- Sc12MnTc3Ge12C4 (space group Immm): ML-DFT-r2SCAN (remark: without LO-TO splitting) highest zone-center phonon 742 cm⁻¹
- Ca2MnMoN4 (space group Pmn21): ML-DFT-r2SCAN (remark: without LO-TO splitting) highest zone-center phonon 846 cm⁻¹
- V3Pd (space group Pm-3n): ML-DFT-r2SCAN (remark: without LO-TO splitting) highest zone-center phonon 293 cm⁻¹
- Ca4Bi2Te (space group I-42d): ML-r2SCAN+rVV10 (remark: without LO-TO splitting) highest zone-center phonon 203 cm⁻¹
- cubic Rb2MnF6: ML-r2SCAN+U (remark: without LO-TO splitting) highest zone-center phonon 633 cm⁻¹
- KAcSeS (space group R3m): ML-DFT-r2SCAN (remark: without LO-TO splitting) highest zone-center phonon 204 cm⁻¹
- PuO2 (space group P3121): ML-DFT-HSE06 (remark: without LO-TO splitting) highest zone-center phonon 568 cm⁻¹
- Sr3CoNb2O9 (space group P-3m1): ML-r2SCAN+U (remark: without LO-TO splitting) highest zone-center phonon 851 cm⁻¹